Surrogate-model predictions

{"formula": "In(001) [I4/mmm] grown on PtSe2(0001) [P-3m1]", "xc": "ML-r2SCAN+rVV10", "work of separation [J/m²]": 0.55}
{"formula": "HoTl(111) [Pm-3m] grown on W(110) [Im-3m]", "xc": "ML-r2SCAN+rVV10", "work of separation [J/m²]": 3.13}